Values estimated by a neural network for known or invented materials.

[ML-r²SCAN+rVV10 with HSE06 band edges] film of SrS (100) on Ag2SeO4 (011): conduction offset (film less substrate) = 2.24 eV
[ML-r²SCAN+rVV10 with HSE06 band edges] film of MgCl2 (0001) on NaHoS2 (0001) (remark: 4f levels left out): conduction offset (film less substrate) = -1.31 eV
[ML-r²SCAN+rVV10 with HSE06 band edges] film of Ba4As2O (001) on ZnCl2 (110): conduction offset (film less substrate) = -0.46 eV
[ML-r²SCAN+rVV10 with HSE06 band edges] film of cubic ZnS (100) on cubic CdSe (110), lattice match 3: conduction offset (film less substrate) = 1.55 eV
[ML-r²SCAN+rVV10 with HSE06 band edges] film of CaI2 (0001) on PbTe (111): conduction offset (film less substrate) = 1.15 eV
[ML-r²SCAN+rVV10 with HSE06 band edges] film of LaBO3 (100) on Si3Ge (110) [diamond structure (100)], lattice match 2: conduction offset (film less substrate) = 1.86 eV
[ML-r²SCAN+rVV10 with HSE06 band edges] P63/mmc WSe2(0001) on Pnma BaI2(101): conduction offset (film less substrate) = -1.14 eV
[ML-r²SCAN+rVV10 with HSE06 band edges] F-43m LiAlGe(110) on Pm-3m BaSnO3(100): conduction offset (film less substrate) = 1.13 eV
[ML-r²SCAN+rVV10 with HSE06 band edges] film of cubic C (100) on BiScO3 (010): conduction offset (film less substrate) = 3.24 eV
[ML-r²SCAN+rVV10 with HSE06 band edges] film of K2O (111) on PdS (001): conduction offset (film less substrate) = 2.45 eV
[ML-r²SCAN+rVV10 with HSE06 band edges] film of Lu2O3 (100) on Sr2PdO3 (001): conduction offset (film less substrate) = 2.11 eV
[ML-r²SCAN+rVV10 with HSE06 band edges] film of ZrS2 (0001) on hexagonal BN (0001): conduction offset (film less substrate) = -3.99 eV
[ML-r²SCAN+rVV10 with HSE06 band edges] R-3 CaMgC2O6(10-14) on I4/mcm AgAuF4(110): conduction offset (film less substrate) = 4.44 eV
[ML-r²SCAN+rVV10 with HSE06 band edges] film of CaCl2 (110) on InP (111)A, lattice match 3: conduction offset (film less substrate) = 2.48 eV
[ML-r²SCAN+rVV10 with HSE06 band edges] film of SrO (100) on TiO2 (100) (P42/mnm): conduction offset (film less substrate) = 3.64 eV
[ML-r²SCAN+rVV10 with HSE06 band edges] film of CuInTe2 (103) on MgV2O6 (201): conduction offset (film less substrate) = 0.11 eV